ML-DFT (r2SCAN) gives Mn3PdHf2 in P4mm, No. 99 a density of 11 g/cm³.